# ML estimates for possibly hypothetical materials

65.1SiO2·14.3Al2O3·20.6SrO glass was studied in ML-r2SCAN with HSE06's shift (remark: a learned potential made the glass; this method failed a lab check), where its refractive index at 633 nm equals 1.555.
Within ML-r2SCAN with HSE06's shift, amorphous Mo52Pb36Si12 oxide (remark: a learned potential made the glass; this method failed a lab check) is found to have a refractive index at 633 nm of 2.038.
Within ML-r2SCAN with HSE06's shift, amorphous Zn73Si14Ga13 oxide (remark: a learned potential made the glass; this method failed a lab check) is found to have a refractive index at 633 nm of 1.888.
Within ML-r2SCAN with HSE06's shift, 45.5Ga2O3·25In2O3·21.4SiO2·8P2O5 glass (remark: a learned potential made the glass; this method failed a lab check) is found to have a refractive index at 633 nm of 1.843.
Within ML-r2SCAN with HSE06's shift, 51TiO2·24ZrO2·20HfO2·5PbO glass (remark: a learned potential made the glass; this method failed a lab check) is found to have a refractive index at 633 nm of 2.296.
77.9ZrO2·11Y2O3·5.2Ta2O5·5.8BaO glass was studied in ML-r2SCAN with HSE06's shift (remark: a learned potential made the glass; this method failed a lab check), where its refractive index at 633 nm equals 2.120.
Within ML-r2SCAN with HSE06's shift, 84ZrO2·16MgO glass (remark: a learned potential made the glass; this method failed a lab check) is found to have a refractive index at 633 nm of 2.144.
Within ML-r2SCAN with HSE06's shift, amorphous Cu41Si40Hf12Zr7 oxide (remark: a learned potential made the glass; this method failed a lab check) is found to have a refractive index at 633 nm of 1.804.